Estimates, from a fitted model

# ML-estimated room-temperature thermal conductivity [W/(m K)]
Cs₂AlTe₄ (cesium aluminum telluride): 0.47
LiAlS₂ (lithium aluminum sulfide) (I-42d, No. 122): 11
Dy₂HfS₅ (dysprosium hafnium sulfide): 1.5
CuCr₀.₆Sn₁.₄S₄ (copper chromium tin sulfide): 1.1
Al2GeO4: 4.3
RbBaF₃ (rubidium barium fluoride): 1.9
CsNaO (cesium sodium oxide): 1.2
Ga₂Te₃Ag₂S (C2, No. 5): 0.80
intermetallic Eu₀.₇₃Na₀.₂₇Mn₂Cd₂: 6.6
Cs3BiO3: 0.62
K₂AlAgS₃ (potassium aluminum silver sulfide): 0.70
Cs₀.₉₅Co₁.₉Ni₀.₁Te₂ (cesium cobalt nickel telluride): 1.0
Sc₀.₁In₀.₉N (scandium indium nitride): 21
CaFPbBiS3: 0.9
MnNi₀.₉₅Au₁.₀₅Sb (manganese nickel gold antimonide): 14
BaCdGe₂As₄: 1.8
Eu₃Si₈ (europium silicide): 8
CuCr1.51Sn0.49S4: 1.5
SrCl (strontium chloride): 26
CdGa₂SiS₆: 1.4
CdSiS₃: 1.5
AgPF6: 0.8
KLuSe2 (R-3m): 3.0
Ca₄ErBi₃O₁₀ (calcium erbium bismuth oxide): 1.3
Y1.98Ni0.02O3: 10
NiIrP (nickel iridium phosphide): 15
Bi₂Cl₅I₈K₃: 0.34
intermetallic HfSnIr: 8
BaO₃ (barium oxide): 1.6
CuHgS₂ (copper mercury sulfide): 1.7
NiTe₃ (nickel telluride) (Pnma, No. 62): 16
intermetallic Mg₂Co₁₂Bi₇: 5.5